Estimates, from a fitted model

For each compound: ML-estimated bulk modulus [GPa]; ML-estimated melting point [K]; ML-estimated coefficient of linear thermal expansion [10⁻⁶/K]
BaAl₂Sn₂O₈: 86 1962 5.0
Pt₂Mo₃N: 376 1883 7.3
ScAgTe₂: 46.8 1322 16
LiMg₂ReN₄: 96 1632 10
YbMn₂P₂: 73 1651 15
Zn₀.₅₇Cd₀.₄₃Sb: 50 791 12
YP₁₂Rh₄: 164 1630 7.6
ZrSnO₄: 199 2331 4.2
Al₀.₈Co₆.₁₃₀₄Ni₀.₁₈₉₆W₀.₈₈: 216 1554 11
Sr₂CaB₁.₉₄Ho₀.₀₆O₆: 88 1778 11
GaNi₂C (P6₃/mmc, no. 194): 164 1222 12
LiGaTi2O6: 136 1571 10
Mg₃O₂: 114 1955 14
Yb₀.₇₅Gd₀.₂₅AsO₄: 128 1839 5.7
Cl2HSc: 29.2 946 19
Au₀.₁₈Pd₀.₈₂Te₂ (P-3m1, no. 164): 62 989 14
Ta₂SeF₁₄: 13.0 411 28
Nb₉AsO₂₅: 157 1660 4.3
HoGaB: 110 1734 11
Sr₂CON₂ (P2₁/m, no. 11): 67 1466 14
FeAsRh: 155 1284 13
Nb₂.₈₅V₀.₁₅Sn₀.₉: 165 1966 10
LaHf: 48.1 1601 7.6
Hf₀.₀₅Nb₂.₉₅Si: 177 2311 7.0
MnNb₂Pb₃O₉: 108 1530 8
YbAsO3: 104 1587 10
NiSn4: 73 735 17
Yb₃Sc₃O: 54 1351 16
Ba₃ZnO₄: 81 1735 15
FeSn₄: 74 820 18
BaBi₄O₇: 43.6 1245 15
silicon dicarbide: 240 2557 2.4